Estimates from a network trained on simulations for real and hypothetical materials (not first-principles results):

Calculations on amorphous 72.6SiO₂–25.5B₂O₃–1.9P₂O₅ (mol%) with ML-r2SCAN+rVV10 (remark: a learned potential made the glass) yield a Young's modulus of 43.7 GPa.
With ML-r2SCAN+rVV10, we obtain for amorphous 65SrO–26PbO–9TiO₂ (mol%) (remark: a learned potential made the glass) a Young's modulus of 44.2 GPa.